Estimates for ideal, clean interfaces

surrogate r2SCAN+rVV10 run on monoclinic Ni3Sn4(100)/W(111) [Im-3m] junction finished: ideal work of separation (W_sep) = 4.46 J m-2
surrogate r2SCAN+rVV10 run on Al(111) bonded to rock salt-structured ZrN(001) (remark: this method has passed no lab check, and failed one on pairs that react) finished: separation work = 1.82 J m-2
surrogate r2SCAN+rVV10 run on tetragonal TiH2(101)/rhombohedral KNdTe2(10-14) junction (remark: this method failed a lab check: work of separation) finished: ideal work of separation (W_sep) = 0.65 J m-2
surrogate r2SCAN+rVV10 run on P63/mmc Os(0001) on P63mc CuI(0001)B (remark: this method failed a lab check: work of separation) finished: ideal work of separation (W_sep) = 1.68 J m-2
surrogate r2SCAN+rVV10 run on Pm-3m TbHg(110) on Pbcn W2C(010) finished: ideal work of separation (W_sep) = 3.59 J m-2
surrogate r2SCAN+rVV10 run on cubic Ni3Si(100)/tetragonal Nb3Si2(100) junction finished: ideal work of separation (W_sep) = 5.14 J m-2
surrogate r2SCAN+rVV10 run on Fd-3m PrMg2(100) on Pm-3m YbHg(110) finished: ideal work of separation (W_sep) = 1.83 J m-2
surrogate r2SCAN+rVV10 run on orthorhombic LaRh(001)/hexagonal NiSb(10-11) junction finished: ideal work of separation (W_sep) = 2.41 J m-2
surrogate r2SCAN+rVV10 run on orthorhombic PtSi(101)/hexagonal CdBr2(0001) [4H polytype] junction (remark: this method failed a lab check: work of separation) finished: ideal work of separation (W_sep) = 0.32 J m-2
surrogate r2SCAN+rVV10 run on cubic PrCd(111)/hexagonal NbSi2(0001) junction finished: ideal work of separation (W_sep) = 2.5 J m-2
surrogate r2SCAN+rVV10 run on Cmcm ZrSi2(021) on P-3m1 MgI2(0001) (remark: this method failed a lab check: work of separation) finished: ideal work of separation (W_sep) = 0.27 J m-2
surrogate r2SCAN+rVV10 run on Pnma CaH2(011) on Pbca ZnAs(010) finished: ideal work of separation (W_sep) = 1.32 J m-2
surrogate r2SCAN+rVV10 run on cubic AuZn(100)/rhombohedral PtCoO2(11-20) junction finished: ideal work of separation (W_sep) = 2.63 J m-2
surrogate r2SCAN+rVV10 run on R-3m Sr3V2O8(0001) on P63mc BeO(0001)B finished: ideal work of separation (W_sep) = 2.04 J m-2
surrogate r2SCAN+rVV10 run on orthorhombic ZrGe2(010)/cubic Ca3SnO(110) junction (remark: this method failed a lab check: work of separation) finished: ideal work of separation (W_sep) = 1.36 J m-2
surrogate r2SCAN+rVV10 run on Fm-3m NbC(100) on P63/mmc C(0001) finished: ideal work of separation (W_sep) = 0.58 J m-2